# Properties predicted by machine learning (not simulated directly)

Calculations on a dilute Ca solute in Ta [Im-3m] with ML-DFT (r2SCAN) yield a heat of solution from its element of 3.01 eV.

With ML-DFT (r2SCAN), we obtain for tetragonal Cr$_{3}$FeAs$_{3}$W$_{3}$O$_{5}$ [P4/nmm] a plasma frequency of 2.59 eV.

With ML-hybrid DFT (HSE06), we obtain for orthorhombic Zn$_{2}$LiO$_{2}$ [Pnma] a predicted band gap of 1.63 eV.

Calculations on the interface between crystalline Zr$_{3}$Hf and amorphous ZrO$_{2}$, with 2 interfacial O atoms per nm² with ML-DFT (r2SCAN) (remark: a learned potential made the glass) yield a unrelaxed work of separation of 4.22 J/m².

Calculations on a CoGa$_{3}$ contact on BeTe(001) with ML-r2SCAN with HSE06 band edges (remark: this method failed a lab check) yield an electron barrier of 1.70 eV.

With ML-r2SCAN+rVV10, we obtain for InS(010) covered by Ag(111) (remark: this method failed a lab check) a work of separation of 1.22 J/m².

Calculations on monoclinic GaBa$_{2}$GeAs [P2$_{1}$/m] with ML-r2SCAN+rVV10 yield a shear modulus of 17.0 GPa.

With ML-hybrid DFT (HSE06), we obtain for the monoclinic Bi$_{2}$Ba$_{3}$P$_{4}$ (101) surface [C2/c] (from the bulk band edges) an ionization energy of 3.63 eV.

With ML-r2SCAN+rVV10 with HSE06 band edges, we obtain for CaMg$_{2}$As$_{2}$(10$\bar{1}$1) on top of InGaP$_{2}$(100) [zincblende (110)] a valence offset (film less substrate) of 0.22 eV.

With ML-DFT (r2SCAN), we obtain for N in Pd at 750 K a free energy of segregation to grain boundaries of -0.33 eV.

With ML-DFT (r2SCAN), we obtain for the tetragonal Ni$_{8}$Y$_{3}$LaGe$_{2}$P$_{6}$ (103) surface [P4mm] an adsorption energy of H by r2SCAN of -0.22 eV.

With ML-HSE06+SOC, we obtain for the AlSb/InAsP (62.5% P) heterojunction, pseudomorphic on GaAs(001) (remark: this method failed a lab check) a hole barrier from the first layer into the second of 0.74 eV.